Estimates from a network trained on simulations:

At the ML-r2SCAN+rVV10 level, orthorhombic CsS(011) with a cubic PbSe(100) overlayer, fit 3 shows an interface dipole Δ of 1.50 eV. At the ML-r2SCAN+rVV10 level, orthorhombic CaZrO3(001) with a rhombohedral ZnTiO3(0001) overlayer shows an interface dipole Δ of 0.11 eV. At the ML-r2SCAN+rVV10 level, P63/mmc Pt2Si3(0001) on Immm CsO(011) shows an interface dipole Δ of 2.66 eV. At the ML-r2SCAN+rVV10 level, ilmenite-type CaSnO3(10-14) with an orthorhombic Cu2SnTe3(010) overlayer, fit 2 shows an interface dipole Δ of 0.14 eV. According to ML-r2SCAN+rVV10, tetragonal SnO2(100) with an orthorhombic AlGaN2(100) [wurtzite (11-20)] overlayer has an interface dipole Δ of -1.24 eV. At the ML-r2SCAN+rVV10 level, PbFCl-type LaSF(001) with a cubic ZnSe(110) overlayer shows an interface dipole Δ of 0.38 eV. At the ML-r2SCAN+rVV10 level, trigonal GeO2(10-10) with an orthorhombic ZnSiN2(010) overlayer shows an interface dipole Δ of -1.01 eV. According to ML-r2SCAN+rVV10, hexagonal AlN(10-10) with an orthorhombic CaZrO3(001) overlayer, fit 2 has an interface dipole Δ of -1.14 eV. According to ML-r2SCAN+rVV10, monoclinic PbTi3O7(001) with a 1T-PtTe2(0001) overlayer has an interface dipole Δ of -0.22 eV. According to ML-r2SCAN+rVV10, C2/c GdNbO4(110) on Pnma CaSnO3(010) has an interface dipole Δ of -1.29 eV. At the ML-r2SCAN+rVV10 level, cubic BAs(110) with a rhombohedral In6WO12(11-20) overlayer shows an interface dipole Δ of -1.39 eV. At the ML-r2SCAN+rVV10 level, tetragonal TeO2(101) with an orthorhombic MgB7(001) overlayer shows an interface dipole Δ of -0.06 eV. At the ML-r2SCAN+rVV10 level, C-type Dy2O3(110) with an orthorhombic AlInN2(010) [wurtzite (10-10)] overlayer shows an interface dipole Δ of 1.66 eV. At the ML-r2SCAN+rVV10 level, monoclinic Zn3Mo2O9(001) with an orthorhombic CsS(101) overlayer shows an interface dipole Δ of -2.11 eV. According to ML-r2SCAN+rVV10, tetragonal Sr4P2O(001) with a cubic RuAl(100) overlayer has an interface dipole Δ of 2.29 eV. At the ML-r2SCAN+rVV10 level, rock-salt NdN(100) with a tetragonal InGaP2(112) [zincblende (110)] overlayer shows an interface dipole Δ of 1.98 eV. According to ML-r2SCAN+rVV10, Cmce BaB2Se6(001) on Pmc21 AlGaN2(010) [wurtzite (10-10)] has an interface dipole Δ of -0.12 eV. According to ML-r2SCAN+rVV10, rhombohedral Bi2Te3(0001) with an orthorhombic Al2TiO5(010) overlayer has an interface dipole Δ of 0.16 eV. At the ML-r2SCAN+rVV10 level, tetragonal Ga2Te5(100) with a cubic BaO(100) overlayer shows an interface dipole Δ of -1.50 eV. At the ML-r2SCAN+rVV10 level, Fm-3m NaBr(100) on P63mc BeO(10-10) shows an interface dipole Δ of -0.31 eV. According to ML-r2SCAN+rVV10, scheelite-type CaZnF4(001) with a rhombohedral IrF3(01-12) overlayer has an interface dipole Δ of 1.73 eV. At the ML-r2SCAN+rVV10 level, cubic Si(110) with a tetragonal AlGaAs2(112) [zincblende (110)] overlayer, fit 2 shows an interface dipole Δ of -0.43 eV. According to ML-r2SCAN+rVV10, P-6m2 GaSe(0001) on P-4m2 AlInP2(001) [zincblende (100)], fit 4 has an interface dipole Δ of -0.47 eV. According to ML-r2SCAN+rVV10, trigonal MgAl2C2(0001) with a rhombohedral Y6WO12(10-11) overlayer has an interface dipole Δ of -0.76 eV.